Surrogate-model predictions

With ML-HSE06 hybrid DFT, we obtain for the Cl–O complex (Cl(i)–O(i)) in cubic Y2O3 (Ia-3) (remark: shallow levels aren't counted) an ε(2-/3-) − Ev of 3.17 eV. Calculations on the Cu–N complex (Cu(i)–N(i)) in m-HfO2 with surrogate HSE06 hybrid DFT yield a pair binding energy (positive means attraction) for neutral pair from neutral constituents of 3.28 eV. With surrogate r2SCAN meta-GGA, we obtain for Ru diffusing interstitially in zinc-blende ZnTe (F-43m) (charge state 0) a migration barrier of 0.69 eV. With ML-predicted HSE06 hybrid DFT, we obtain for the Si–O complex (Si(Hf)–O(i)) in monoclinic Hf1 O4 Zr1 (Pc) (ordered arrangement of the alloy atoms) a pair binding energy (positive means attraction) for Si(Hf)^0 + O(i)^2+ -> (Si(Hf)–O(i))^2+ of 1.25 eV. With estimated HSE06 hybrid DFT, we obtain for the Ca–Ni complex (Ca(Zr)–Ni(Zr)) in baddeleyite (ZrO2) a pair binding energy (positive means attraction) for Ca(Zr)^0 + Ni(Zr)^0 -> (Ca(Zr)–Ni(Zr))^0 of 0.99 eV. Calculations on Pt migration by the interstitial mechanism in MoS2 (P63/mmc) (bulk 2H, charge +1) with ML-estimated r2SCAN meta-GGA yield a migration barrier of 0.93 eV. Calculations on P on C's site next to interstitial Li in 4H-SiC (P63mc) with ML-estimated HSE06 hybrid DFT yield a pair binding energy (positive means attraction) for Fermi energy at the valence band edge of -0.28 eV. With ML-predicted r2SCAN meta-GGA, we obtain for Pt migration by the interstitial mechanism in MgO (Fm-3m) (rock-salt, charge +2) a migration barrier of 1.24 eV. Calculations on the vacancy–Co complex (V(N)–Co(i)) in orthorhombic N2 O1 Si2 (Cmc2_1) with ML-estimated HSE06 hybrid DFT yield a pair binding energy (positive means attraction) for V(N)^- + Co(i)^- -> (V(N)–Co(i))^2- of 1.9 eV. Calculations on C diffusing interstitially in zinc-blende GaP (F-43m) (charge state -2) with estimated HSE06 hybrid DFT yield a migration barrier of 1.19 eV. Calculations on diffusion of the Cu(Zn)-V(Zn) complex in wurtzite ZnO (P6_3mc) (charge state -1) with ML-HSE06 hybrid DFT yield a migration barrier of 1.25 eV. With ML-estimated HSE06 hybrid DFT, we obtain for In on Hf's site next to interstitial Cu in HfSiO4 (I41/amd) a pair binding energy (positive means attraction) for In(Hf)^- + Cu(i)^- -> (In(Hf)–Cu(i))^2- of 0 eV. Calculations on C on Ca's site next to interstitial Na in CaF2 (Fm-3m) with ML-predicted HSE06 hybrid DFT (remark: shallow levels aren't counted) yield an Ec − ε(2-/3-) of 1.8 eV. With estimated HSE06 hybrid DFT, we obtain for N on Si's site next to interstitial Cr in diamond cubic Si (Fd-3m) (remark: shallow levels aren't counted) an Ec − ε(+/0) of 0.91 eV. With surrogate HSE06 hybrid DFT, we obtain for the F–Sn complex (F(O)–Sn(Al)) in corundum (Al2O3) a pair binding energy (positive means attraction) for F(O)^- + Sn(Al)^- -> (F(O)–Sn(Al))^2- of 1.99 eV. With ML-predicted HSE06 hybrid DFT, we obtain for the Na–K complex (Na(Ga)–K(i)) in zinc-blende GaAs (F-43m) a pair binding energy (positive means attraction) for Na(Ga)^- + K(i)^+ -> (Na(Ga)–K(i))^0 of 0.61 eV. With ML-HSE06 hybrid DFT, we obtain for S migration by the interstitial mechanism in Y3Al5O12 (Ia-3d) (garnet, charge 0) a migration barrier of 0.92 eV. With surrogate HSE06 hybrid DFT, we obtain for the N–Si complex (N(S)–Si(W)) in 2H-WS2 a pair binding energy (positive means attraction) for N(S)^- + Si(W)^2- -> (N(S)–Si(W))^3- of -1.07 eV. Calculations on the Be–Ge complex (Be(Ti)–Ge(Ti)) in anatase (TiO2) with ML-HSE06 hybrid DFT yield a pair binding energy (positive means attraction) for Be(Ti)^2- + Ge(Ti)^0 -> (Be(Ti)–Ge(Ti))^2- of 0.13 eV. Calculations on I on Te's site next to I on Te's site in zinc-blende CdTe (F-43m) with ML-estimated HSE06 hybrid DFT yield a pair binding energy (positive means attraction) for I(Te)^+ + I(Te)^+ -> (I(Te)–I(Te))^2+ of -0.21 eV. With ML-HSE06 hybrid DFT, we obtain for the Ti–Zr complex (Ti(La)–Zr(La)) in hexagonal La2O3 (P-3m1) (remark: shallow levels aren't counted) an ε(+/0) − Ev of 4.32 eV. With estimated HSE06 hybrid DFT, we obtain for Nb on Ga's site next to Si on Ga's site in wurtzite GaN (P63mc) a pair binding energy (positive means attraction) for Nb(Ga)^2+ + Si(Ga)^+ -> (Nb(Ga)–Si(Ga))^3+ of -0.84 eV. Calculations on interstitial Mn next to interstitial O in zinc-blende InP (F-43m) with ML-estimated HSE06 hybrid DFT (remark: shallow levels aren't counted) yield an ε(2+/+) − Ev of 0.42 eV. Calculations on P on Ge's site next to Zn on Ge's site in diamond-cubic Ge (Fd-3m) with estimated HSE06 hybrid DFT yield a pair binding energy (positive means attraction) for Fermi energy at mid-gap of 0.9 eV. With surrogate HSE06 hybrid DFT, we obtain for the Cu–S complex (Cu(Ga)–S(O)) in monoclinic Ga2O3 (remark: shallow levels aren't counted) an ε(5+/4+) − Ev of 0.75 eV. Calculations on the B–Br complex (B(C)–Br(C)) in cubic C (Fd-3m) with ML-estimated HSE06 hybrid DFT (remark: shallow levels aren't counted) yield an ε(2+/+) − Ev of 1.9 eV. Calculations on a complex of a Li interstitial defect and substitutional Cu on the B site in zinc-blende BN with surrogate HSE06 hybrid DFT (remark: shallow levels aren't counted) yield an ε(+/0) − Ev of 0.48 eV. With estimated r2SCAN meta-GGA, we obtain for As diffusing interstitially in zinc-blende ZnSe (F-43m) (charge state +3) a migration barrier of 1.22 eV. Calculations on the As–Hf complex (As(Ge)–Hf(Ge)) in α-quartz GeO2 (P3_121) with ML-estimated HSE06 hybrid DFT yield a pair binding energy (positive means attraction) for neutral pair from neutral constituents of 0.44 eV. With ML-estimated HSE06 hybrid DFT, we obtain for the Mg–O complex (Mg(In)–O(i)) in bixbyite In2O3 a pair binding energy (positive means attraction) for neutral pair from neutral constituents of 1.4 eV. Calculations on N on O's site next to Re on Si's site in alpha-quartz SiO2 (P3221) with surrogate HSE06 hybrid DFT yield a pair binding energy (positive means attraction) for N(O)^0 + Re(Si)^+ -> (N(O)–Re(Si))^+ of 2.09 eV. With ML-HSE06 hybrid DFT, we obtain for the Al–Zr complex (Al(Si)–Zr(Si)) in beta-Si3N4 (P6_3/m) (remark: shallow levels aren't counted) an ε(-/2-) − Ev of 5.03 eV.